We used a machine-learned model to estimate what the named method would give for every value below; these are not calculations or measurements. Some random noise has been added.

Here the segregation energy for the silicon-on-Ge substitution sitting between the Y film and the Ge(001) surface (remark: an idealized interface) is given by ML-estimated DFT-r2SCAN as -0.1 eV.
Modelling substitutional gallium on the Si site at the Si(110) face beneath a layer of Hf5Ge3 (Mn5Si3 type) (remark: an idealized interface) with ML-estimated DFT-r2SCAN, one finds that the bulk-to-interface segregation energy is -0.7 eV.
Here the bulk-to-interface segregation energy for an interface between Ag (fcc) and SiGe(001) containing a single niobium interstitial (remark: an idealized interface) is given by ML-estimated DFT-r2SCAN as -0.52 eV.
The value we adopt for the ML-estimated DFT-r2SCAN segregation energy (final minus initial energy as the dopant leaves the semiconductor interior for the best interface site) of the HfN (rock salt)/Si(110) interface with an interstitial aluminum atom (remark: an idealized interface) is -1.8 eV.
The ML-estimated DFT-r2SCAN prediction for the segregation energy (energy change on moving the dopant from inside the semiconductor to its most stable interface site) of an interface between Ag (fcc) and Si(110) containing aluminum on the Si sublattice (remark: an idealized interface) is -1.0 eV.
Result for NbIr on Si(110) with germanium substituting for Si at the interface (remark: an idealized interface), ML-estimated DFT-r2SCAN level, dopant segregation energy (best interface site relative to the semiconductor interior, negative if the interface is preferred): -0.25 eV.
